Estimated by a model fitted to DFT

At the ML-estimated r²SCAN+rVV10 level, SrTiO₃(110)/SrTa₂O₆(100) shows a work of separation W_sep of 2.55 J m⁻².

According to ML-estimated r²SCAN+rVV10, Ta₂Si(101)/Ni(111) has a work of separation W_sep of 4.28 J m⁻².

At the ML-estimated r²SCAN+rVV10 level, GaAs(110)/KDyS₂(0001) shows a work of separation W_sep of 0.2 J m⁻².

At the ML-estimated r²SCAN+rVV10 level, ZrGe(001)/CaMg₂Sb₂(0001) (remark: this method failed a lab check: work of separation) shows a work of separation W_sep of 1.25 J m⁻².

At the ML-estimated r²SCAN+rVV10 level, TiSi₂(001) [Cmcm]/Ag₂SiO₃(001) (remark: this method failed a lab check: work of separation) shows a work of separation W_sep of 2.32 J m⁻².

According to ML-estimated r²SCAN+rVV10, PaAs(100)/MgMoN₂(10-12) (remark: this method failed a lab check: work of separation) has a work of separation W_sep of 2.18 J m⁻².

According to ML-estimated r²SCAN+rVV10, GdGaO₃(100)/HfSe₃(001) has a work of separation W_sep of 0.65 J m⁻².

At the ML-estimated r²SCAN+rVV10 level, Fd-3m LiZn(100) on Fm-3m Co2MnSi(110) shows a work of separation W_sep of 2.35 J m⁻².

According to ML-estimated r²SCAN+rVV10, Pm-3m MgAu(100) on Fm-3m Al(110) has a work of separation W_sep of 2.34 J m⁻².

At the ML-estimated r²SCAN+rVV10 level, CuAu₃(111)/YOF(0001) (remark: this method failed a lab check: work of separation) shows a work of separation W_sep of 0.44 J m⁻².

At the ML-estimated r²SCAN+rVV10 level, TiN(100)/FeRh(100) shows a work of separation W_sep of 3.99 J m⁻².

According to ML-estimated r²SCAN+rVV10, ThN(100)/UO₃(100) (remark: this method failed a lab check: work of separation) has a work of separation W_sep of 2.7 J m⁻².